Surrogate-model predictions

crystal  symmetry  case  functional  result
monoclinic ZrO2  -  Ta on Zr's site next to Ti on Zr's site  estimated HSE06  binding energy evaluated at the conduction band's bottom 0.06 eV
diamond cubic Si  Fd-3m  Cl_i-Na_i complex  ML-estimated HSE06  binding energy for E_F pinned at the valence band's top -0.06 eV
zinc-blende GaAs  -  Na at a Ga site next to a Na atom at an interstitial site  ML-predicted HSE06  binding energy of the neutral pair 1.88 eV
α-Al2O3  R-3c  nearest-neighbour pair of Fe on the Al sublattice and Nb at a site normally held by Al  ML-predicted HSE06  binding energy (positive if they attract) (Fe_Al(-1) + Nb_Al(0) → Fe_Al–Nb_Al(-1)) 0.54 eV
wurtzite GaN  -  complex of interstitial carbon and an extra, interstitial oxygen atom  ML-estimated HSE06  energy gain upon C_i(0) + O_i(0) → C_i–O_i(0) 1.92 eV
β-Si3N4  -  Br at a site normally held by N next to Mg at a site normally held by Si  surrogate HSE06  energy released by the reaction Br_N(+2) + Mg_Si(0) → Br_N–Mg_Si(+2) 1.9 eV
3C-SiC  F-43m  complex of B substituting for C and substitutional Ta on the C sublattice  ML-HSE06  charge-neutral pair binding energy 2.21 eV
rhombohedral LaAlO3  R-3c  copper substituting for lanthanum paired with substitutional nitrogen on the oxygen sublattice  surrogate HSE06  energy gain upon Cu_La(-1) + N_O(+3) → Cu_La–N_O(+2) 2.09 eV
wurtzite AlN  -  one Te atom in place of a host N atom adjacent to the Mn_Al substitutional defect  ML-predicted HSE06  binding energy of the -1 complex 1.29 eV
CaF2  Fm-3m  silicon replacing a calcium atom next to an yttrium atom occupying a calcium site  ML-HSE06  binding energy of the pair in charge state -1 1.35 eV
monoclinic HfO2  -  substitutional P on the O site and the Sn-on-Hf substitution side by side  surrogate HSE06  binding energy (positive if they attract) (P_O(+7) + Sn_Hf(0) → P_O–Sn_Hf(+7)) 0.09 eV
alpha-quartz SiO2  -  first-neighbour pair formed by the F interstitial and a vacancy left by a missing Si atom  ML-HSE06  Fermi-level-dependent binding energy at the valence band's top 2.89 eV